Output of a DFT surrogate for real and hypothetical materials (not simulated directly)

MoNi3 on 3C-SiC(001) was studied in ML-r2SCAN with HSE06 band edges (remark: this method failed a lab check), where its E_c − E_F at the interface equals 0.70 eV. Within ML-r2SCAN with HSE06 band edges, the AlN (0001̄)/La₂Sn₅ interface (remark: this method failed a lab check) is found to have an E_c − E_F at the interface of 2.97 eV. the Ga₂AsSb (001)/TaB interface was studied in ML-r2SCAN with HSE06 band edges (remark: this method failed a lab check), where its E_c − E_F at the interface equals 0.19 eV. Within ML-r2SCAN with HSE06 band edges, HfMo2 on Si(001) (remark: this method failed a lab check) is found to have an E_c − E_F at the interface of 0.31 eV. Within ML-r2SCAN with HSE06 band edges, Zr3Cu4Si2 on AlN(0001) (remark: this method failed a lab check) is found to have an E_c − E_F at the interface of 2.39 eV. LaNi3 on SiGe(001) was studied in ML-r2SCAN with HSE06 band edges (remark: this method failed a lab check), where its E_c − E_F at the interface equals 0.45 eV. the CdS (0001̄)/Zr₂Ga interface was studied in ML-r2SCAN with HSE06 band edges (remark: this method failed a lab check), where its E_c − E_F at the interface equals 0.28 eV. Within ML-r2SCAN with HSE06 band edges, VPd2 on ZnS(001) (remark: this method failed a lab check) is found to have an E_c − E_F at the interface of 1.26 eV.